ML-r2SCAN+rVV10 gives a cubic NaF(100)/fcc Ni(111) junction (remark: this method failed a lab check) a work of separation of 0.59 J/m².

ML-DFT (r2SCAN) predicts that a dilute solid solution of silicon in Ti [#194] has a heat of solution from its element of -1.37 eV.

an ML model of a dielectric-dependent hybrid + spin-orbit coupling gives the β-AlIn0.25Ga0.75O3/β-Al0.5In0.5GaO3 heterojunction on a (−201) β-Al1.25In0.25Ga0.5O3 substrate (remark: this method failed a lab check) a hole barrier from the first layer into the second of -0.49 eV.

ML-r2SCAN+rVV10 with HSE06 band edges predicts that a trigonal Ni2In3(01-11)/rhombohedral CaPtF6(01-12) stack (remark: this method failed a lab check) has an electron barrier of 1.01 eV.

ML-r2SCAN+U gives LaTaCo2Ni2O9 [Cc] a hole mass of 5.9 m_e.

ML-r2SCAN with HSE06 band edges predicts that C substituting for As in As2 Fe1 [#58] (remark: further charges may be stable) has a transition level above valence band (0/-1) of 0.90 eV.

ML-r2SCAN+rVV10 predicts that amorphous Fe57Co43 oxide (remark: a learned potential made the glass) has a Young's modulus of 107 GPa.

ML-DFT (r2SCAN) predicts that FeCo5Ga2 [Fd-3m] has a plasma frequency of 5.69 eV.

ML-DFT (r2SCAN) predicts that Hf5 N4 Sc1 [#166] has a bulk modulus of 204 GPa.

ML-r2SCAN+rVV10 predicts that non-crystalline Se0.71Zr0.19As0.1 (remark: a learned potential made the glass) has a density of 4.69 g/cm³.

ML-hybrid DFT (HSE06) predicts that PF3 [P-43m] has a predicted band gap of 7.40 eV.

ML-DFT (r2SCAN) predicts that amorphous Al53Ti43Ta4 oxide (remark: a learned potential made the glass) has a static dielectric constant of 16.5.

ML-DFT (r2SCAN) gives AlFe on amorphous ZrO2 (remark: a learned potential made the glass; this method failed a lab check) an effective work function of 3.68 eV.

ML-DFT (r2SCAN) predicts that RhNb2Sn [Cmcm] has a plasma frequency of 3.68 eV.

an ML model of a dielectric-dependent hybrid + spin-orbit coupling predicts that the KTaO3/LaScO3 heterojunction on a (001) SrTiO3 substrate (remark: this method failed a lab check) has an electron barrier from the first layer into the second of 2.69 eV.

ML-hybrid DFT (HSE06) gives As2 Cs2 Ga1 K1 (1 1 0) [#72] (from the bulk band edges) an ionization potential of 2.00 eV.